Estimated by a model fitted to DFT

estimated r2SCAN+rVV10 gives a Pm-3m MgPd(110)/Fdd2 Ba3P4(100) stack (remark: this method failed a lab check: work of separation) a work of separation of 1.42 J/m².
estimated r2SCAN+rVV10 gives a Pm-3m CuAu3(110)/Im-3m Ta(100) stack a work of separation of 4.53 J/m².
estimated r2SCAN+rVV10 gives a Fm-3m AgBr(100)/Pnnm FeSe2(101) stack a work of separation of 0.81 J/m².
estimated r2SCAN+rVV10 gives a Pm-3m Ti3AlN(100)/Fm-3m PbS(110) stack (remark: this method failed a lab check: work of separation) a work of separation of 1.71 J/m².
estimated r2SCAN+rVV10 predicts that a Fm-3m TaC(100)/P4132 Nb3Al2C(100) stack has a work of separation of 3.23 J/m².
estimated r2SCAN+rVV10 predicts that an I4/mmm PbF4(001)/P42/mnm GeO2(100) stack has a work of separation of 0.64 J/m².
estimated r2SCAN+rVV10 predicts that a Fm-3m DyH2(110)/R-3m B6O(01-12) stack (remark: this method failed a lab check: work of separation) has a work of separation of 2.96 J/m².
estimated r2SCAN+rVV10 gives an I41/amd YSi2(101)/Im-3m Li(110) stack a work of separation of 1.76 J/m².
estimated r2SCAN+rVV10 gives I41/amd YPO4(100) on I41/amd HfSiO4(100) a work of separation of 2.2 J/m².
estimated r2SCAN+rVV10 predicts that a Pm-3m Ba3SnO(111)/Fm-3m Li2Te(111) stack (remark: this method failed a lab check: work of separation) has a work of separation of 0.92 J/m².
estimated r2SCAN+rVV10 predicts that a Cmcm ScGe2(010)/R-3m NaInS2(10-14) stack (remark: this method failed a lab check: work of separation) has a work of separation of 1.53 J/m².
estimated r2SCAN+rVV10 gives an I41md TaP(001)/F-43m AlP(100) stack (remark: this method failed a lab check: work of separation) a work of separation of 3.15 J/m².
estimated r2SCAN+rVV10 predicts that a P6/mmm ScB2(0001)/C2/m AlWO4(20-1) stack (remark: this method failed a lab check: work of separation) has a work of separation of 3.38 J/m².
estimated r2SCAN+rVV10 predicts that an I4/mmm ZrH2(101)/Pm-3m ThRh3(111) stack has a work of separation of 2.88 J/m².
estimated r2SCAN+rVV10 predicts that a Cmcm NbB(010)/I41/a SrMoO4(101) stack (remark: this method failed a lab check: work of separation) has a work of separation of 1.49 J/m².
estimated r2SCAN+rVV10 predicts that Pmmn CuTe(001) on Pnma SnSe(100) (remark: this method failed a lab check: work of separation) has a work of separation of 0.35 J/m².
estimated r2SCAN+rVV10 gives K(110) on Al2SiO5(001) (andalusite structure) (remark: this method failed a lab check: a work of adhesion's change between two substrates) a work of separation of 0.74 J/m².
estimated r2SCAN+rVV10 gives a P63/mmc Zn(0001)/Pm-3m AuZn(100) stack a work of separation of 1.82 J/m².
estimated r2SCAN+rVV10 gives Ta(110) on MgWO4(010) (wolframite structure) (remark: this method failed a lab check: a work of adhesion's change between two substrates) a work of separation of 1.69 J/m².
estimated r2SCAN+rVV10 predicts that a Fm-3m Pt(100)/Pm-3m NdCd(111) stack has a work of separation of 4.46 J/m².
estimated r2SCAN+rVV10 gives the Ru(0001)/VB(101) interface (remark: this method has passed no lab check, and failed one on pairs that react) a work of separation of 4.8 J/m².
estimated r2SCAN+rVV10 predicts that a Pm-3m Ti3AlN(100)/Fm-3m ZrN(100) stack has a work of separation of 2.17 J/m².
estimated r2SCAN+rVV10 predicts that a Pmmn Ag3Sn(100)/Fm-3m Ag(100) stack has a work of separation of 1.96 J/m².
estimated r2SCAN+rVV10 predicts that a Pa-3 PdAs2(110)/Pnma SrHfO3(001) stack (remark: this method failed a lab check: work of separation) has a work of separation of 1.16 J/m².